amorphous Ge39Al32Fe29 oxide by ML-r2SCAN (remark: a learned potential made the glass) => low-frequency dielectric constant 9.2
a-Ge-As-Se (23 at.% As and 23 at.% Se, balance Ge) by ML-r2SCAN (remark: a learned potential made the glass) => low-frequency dielectric constant 21.3